Machine-learning estimates for known or invented materials (not first-principles results)

We ran ML-r2SCAN+rVV10 on Ba5OTe4 (No. 143) and found that its phonon free energy Fph(298 K) is -69 meV atom⁻¹.
We ran ML-r2SCAN+rVV10 on Ir2SiTe4 (No. 121) and found that its atomization energy per atom with SOC is 4.11 eV atom⁻¹.
When Pd6AlSb (No. 123) is calculated with ML-r2SCAN, the R at λ = 633 nm is 64.8 %.
We ran ML-r2SCAN on Zr5Fe7Si2 (No. 51) and found that its square root of the mean-square Fermi velocity is 2.23 ×10⁵ m/s.
We ran ML-r2SCAN on Ca2Cu5Ge3 (No. 72) and found that its visible transmittance T_vis at a film thickness of 10 nm is 36.9 %.
We ran ML-HSE06 on K21Cu8Ag3O32 (No. 2) and found that its bandgap calculated with spin–orbit coupling (SOC) is 2.08 eV.
We ran ML-r2SCAN+rVV10 on hcp Er(0001) on top of MAX-phase V2GaC(10-10), coincidence cell 3 and found that its smallest cross-interface atomic separation is 2.45 Å.
We ran ML-r2SCAN+U on the NiSeO4 (110) surface (No. 63) and found that its mean in-plane tensile surface stress is 0.12 N/m.
We ran ML-r2SCAN+rVV10 and r2SCAN on Cs2ThF6 (P-3m1) and found that its integrated intensity of the strongest infrared absorption band is 912 km/mol.
We ran ML-r2SCAN on HfPd7As2 (No. 139) and found that its R at λ = 650 nm is 56.8 %.
When SmSn2Bi3S3O5 (P4/nmm) is calculated with ML-r2SCAN+rVV10 and r2SCAN, the total IR intensity is 17686 km/mol.
When Ta4V9 (No. 166) is calculated with ML-r2SCAN, the transverse elastic wave velocity vt is 2.20 km s⁻¹.
We ran ML-r2SCAN+rVV10 on C18H34Ge4S2 (No. 2) and found that its ρ is 1.65 g/cm^3.
We ran ML-r2SCAN shifted to the HSE06 gap on Na5LaHf2SiSe4S6 (No. 4) and found that its birefringence in the long-wavelength limit is 0.115.
We ran ML-r2SCAN shifted to the HSE06 gap on RbCa(CO3)F (No. 189) and found that its 589 nm birefringence is 0.114.
We ran ML-r2SCAN on Sc6CdSeS6 (No. 44) and found that its interband ε2 at 1.25 eV is 11.1.
We ran ML-r2SCAN+U shifted to the HSE06 gap on Rb4Na2CaCo4F18 (Immm) and found that its photon energy hν at the 10 per micron onset of direct absorption is 3.58 eV.
When SiO2(001) (P4_12_12) on trigonal BaSb2O6(10-12) is calculated with ML-r2SCAN+rVV10 with HSE06 band edges, the barrier height for electrons going from BaSb2O6 to SiO2 is 2.53 eV.
When RaBe2H6 (No. 15) is calculated with ML-r2SCAN shifted to the HSE06 gap, the predicted onset–gap separation (E_onset − E_gap) is 0.485 eV.
We ran ML-r2SCAN+rVV10 shifted to the HSE06 gap on AgBiTeSe (No. 186) and found that its ordinary refractive index at 589 nm is 5.41.
We ran ML-r2SCAN+U+rVV10 on Cu3O2(SbF6) (No. 12) and found that its V/N is 12.7 Å³/atom.
We ran ML-r2SCAN+rVV10 on NaC7Bi3 (No. 175) and found that its E is 105 GPa.
When LiH2PO4 (No. 4) is calculated with ML-r2SCAN, the average longitudinal optical (LO) phonon energy is 88.6 meV.
We ran ML-r2SCAN on Mg2Pt3Ir4 (No. 12) and found that its R at λ = 650 nm is 68.4 %.